Surrogate-model predictions

ML-r2SCAN+rVV10 run on ZnO (0001)B [P63mc]/InVO4 (010) [Cmcm] interface finished: work of separation (WoS) = 1.88 J/m^2
ML-r2SCAN+rVV10 run on Cmcm NiB(111) on Immm LiC(101) (remark: this method failed a lab check: work of separation) finished: work of separation (WoS) = 0.76 J/m^2
ML-r2SCAN+rVV10 run on TiSe2 (0001) [P-3m1]/Na2HgO2 (110) [I4/mmm] interface (remark: this method failed a lab check: work of separation) finished: work of separation (WoS) = 0.3 J/m^2
ML-r2SCAN+rVV10 run on Fe (110) [Im-3m]/ZnSe2 (110) [Pa-3] interface (remark: this method failed a lab check: work of separation) finished: work of separation (WoS) = 2.28 J/m^2
ML-r2SCAN+rVV10 run on V3B4 (112) [Immm]/ThP (100) [Fm-3m] interface finished: work of separation (WoS) = 2.24 J/m^2
ML-r2SCAN+rVV10 run on CeO2 (110) [Fm-3m]/BeSe (110) [F-43m] interface finished: work of separation (WoS) = 1.7 J/m^2
ML-r2SCAN+rVV10 run on Ta5Ge3 (110) [I4/mcm]/LuS (100) [Fm-3m] interface finished: work of separation (WoS) = 2.09 J/m^2
ML-r2SCAN+rVV10 run on I-42m Cu2CdSiTe4(001) on Im-3 IrAs3(100) finished: work of separation (WoS) = 0.66 J/m^2
ML-r2SCAN+rVV10 run on Na (110) [Im-3m]/CaS (100) [Fm-3m] interface (remark: this method failed a lab check: work of separation) finished: work of separation (WoS) = 0.28 J/m^2
ML-r2SCAN+rVV10 run on TiB (210) covered by RuAl (110) (remark: this method has passed no lab check, and failed one on pairs that react) finished: interfacial cleavage energy = 4.55 J/m^2
ML-r2SCAN+rVV10 run on P-3m1 BaMg2As2(10-11) on Fm-3m Ar(100) finished: work of separation (WoS) = 0.11 J/m^2
ML-r2SCAN+rVV10 run on Nb5Si3 (110) [I4/mcm]/BaAg5 (0001) [P6/mmm] interface finished: work of separation (WoS) = 2.54 J/m^2